Provenance: each value below was estimated by a machine-learned model emulating the named method, and none was calculated or measured. Some random noise has been added.

According to ML-HSE06, the complex binding energy (sum of the two neutral formation energies minus that of the neutral pair) for the C_S substitutional defect as a nearest neighbour of substitutional Y on the Mo site in bulk 2H-MoS2 equals 0.47 eV.
Method: ML-HSE06; property: binding energy (neutral pair relative to its separate neutral parts, positive if bound); structure: Nb at a site normally held by Si paired with a single Co atom replacing Si at nearest-neighbour distance in silicon; value: 2.34 eV.
The relaxed film-substrate work of separation obtained with ML-r2SCAN+rVV10 for bixbyite-type In2O3(110) coated with Ni(001), with C at an areal density of 11.0 nm^-2 at the boundary (remark: this method failed a lab check: a work of adhesion's change between two substrates) is about 1.6 J/m².
For the B-on-Ga substitution with a single Sr atom replacing Ga as its nearest neighbour in zinc-blende GaAs, the neutral binding energy (referenced to the two isolated neutral defects, positive if pairing is favoured) expected from ML-HSE06 is 0.4 eV.
Modelling Ag(111) on B-ended CuAl2-type W2B(001) with S impurities at 1.2e15 cm⁻² trapped beneath the film (remark: this method has passed no lab check, and failed one on pairs that react) with ML-r2SCAN+rVV10, one finds that the relaxed separation work (lower of the values for leaving the impurity on the film or on the substrate) is 0.84 J/m².
When the Sr/Ge(111) interface with a single Sb atom replacing Ge (remark: an idealized interface) is treated with ML-r2SCAN, the dopant segregation energy (positive if the dopant prefers the semiconductor interior to every interface site) is about -1.3 eV.
If you need the neutral-pair binding energy for the nearest-neighbour pair of Al on the Si sublattice and one Hf atom in place of a host Ge atom in SiGe, ordered as zinc blende (the real alloy is random), ML-HSE06 gives 0.09 eV.
The ML-r2SCAN result for the interface segregation energy (lowest-energy interface site minus semiconductor bulk site) of an extra N atom between lattice sites where Pd meets SiGe(001) (remark: an idealized interface) is about -1.42 eV.
With exchange and correlation described by ML-r2SCAN, the interface segregation energy (referenced to the dopant inside the semiconductor, negative if the best interface site attracts it) for the LaGe (relaxed from COD 7222537)/Ge(110) interface with substitutional Se (remark: an idealized interface) is -3.5 eV.
The ML-HSE06 data give the pair binding energy for one Ag atom in an interstitial position next to a single S atom replacing O in Y2O3 (Ia-3) (remark: all defects neutral) as 0.6 eV.
Turning to As occupying one Ge site as a nearest neighbour of a single Cu interstitial in GeO2 (P42/mnm), the ML-HSE06 complex binding energy (sum of the two neutral formation energies minus that of the neutral pair) amounts to 0.36 eV.
The dopant segregation energy that ML-r2SCAN assigns to the Mn_i defect at the plane of contact between amorphous Hf0.7Al0.3O1.59N0.18 and SiGe(001) (remark: an idealized interface; a learned potential made the glass) is -0.8 eV.
In the case of Pd(111)/S-ended 211 MAX-type Ti2SC(0001) with B at a dose of 9.7e14 cm^-2 between film and substrate (remark: this method has passed no lab check, and failed one on pairs that react), the relaxed work of separation from ML-r2SCAN+rVV10 is 1.6 J/m2.
The short answer is that the ML-r2SCAN+rVV10 work of separation (relaxed separated slabs minus the joined interface, per unit area, with the impurity on its preferred side) for CuAu(101) deposited over F at a coverage of 0.20 ML on Si-ended La2SiO5(010) (X1 oxyorthosilicate structure) (remark: this method failed a lab check: a work of adhesion's change between two substrates) is 1.27 J/m².
If you need the neutral-state binding energy for the nearest-neighbour configuration of a single Sc interstitial and the Co_Si substitutional defect in Si (Fd-3m), ML-HSE06 gives 2.0 eV.
In the case of an extra Ta atom between lattice sites immediately neighbouring a single S interstitial in cuprite Cu2O, the pair dissociation energy (energy needed to split the neutral pair into isolated neutral defects) from ML-HSE06 is 3.3 eV.
What does ML-HSE06 give for the pair binding energy (neutral charge states, negative if unbound) of a complex of a single Ti interstitial and Ru occupying one Al site at nearest-neighbour separation in rhombohedral LaAlO3? 4.8 eV.
We consider the 1NN complex of Re at a site normally held by Si with H at a site normally held by Si in Si (Fd-3m), for which the ML-HSE06 pair binding energy (energy of the isolated neutral defects minus that of the neutral pair) is 2.30 eV.
